Rough figures, taken from calculations and perturbed at random.

Note that the approximate HSE06 hybrid DFT metastable trap depth Ec − Et (-1/-2) for Y-site Si complexed with O-site N (SiY–NO) in bixbyite yttrium(III) oxide is 1.31 eV.
Method: approximate HSE06 hybrid DFT; property: association energy (EF at midgap, positive if bound); structure: a F interstitial complexed with a F interstitial (Fᵢ–Fᵢ) in monoclinic zirconium oxide (P2₁/c, No. 14) (remark: F_i can rearrange into a lower defect); value: 0.06 eV.
For an interfacial Sb_Ge or Sb_Si defect in the Si₀.₇₅Ge₀.₂₅/Si(001) heterostructure (1.69×10¹⁴ cm⁻²) (remark: the alloy is an ordered stand-in), the approximate r2SCAN meta-GGA interfacial segregation energy (Si bulk reference) is 0.03 eV.
The entry for Ti migration by the interstitial mechanism in LiTaO3 (R3c, rhombohedral, charge +4) records the approximate HSE06 hybrid DFT ΔEm for 3D migration as 3.46 eV.
In the approximate HSE06 (VASP, unrelaxed, k points: 2) description of the Se_Si defect coordinated to 2 Ge and 2 Si at site 2 in plane 4 of Si₀.₅Ge₀.₅/a-Ti₀.₅₀(Si,Ge)0.50 junction sample 13, the shift in the Schottky barrier for electrons is about -1.0 eV.
